# Properties predicted by machine learning for materials that may not exist (not first-principles results)

Calculations on BaSi6ON8 (Imm2, #44) with ML-r2SCAN yield an incompressibility of 170 GPa.